# Surrogate-model predictions for materials that may not exist (not calculations)

ML-r²SCAN with HSE06's shift predicts that amorphous Si69Y31 oxide (remark: a learned potential made the glass; this method failed a lab check) has an estimated Tauc bandgap E_g of 6.5 eV. ML-r²SCAN with HSE06's shift gives non-crystalline Al0.45Hf0.45W0.05Ti0.05O1.825 (remark: a learned potential made the glass; this method failed a lab check) an estimated Tauc bandgap E_g of 4.3 eV. ML-r²SCAN with HSE06's shift predicts that amorphous Cu82Ge18 oxynitride with 32% N (remark: a learned potential made the glass; this method failed a lab check) has an estimated Tauc bandgap E_g of 2.7 eV. ML-r²SCAN with HSE06's shift predicts that non-crystalline W0.43In0.23Al0.21Zn0.13O2.08 (remark: a learned potential made the glass; this method failed a lab check) has an estimated Tauc bandgap E_g of 4.2 eV.